Crystal  Space group  System  Theory  Surface energy γ [J m-2]
orthorhombic PbFeCrO4  Imma, orthorhombic  (001) slab  ML-r2SCAN+U  0.73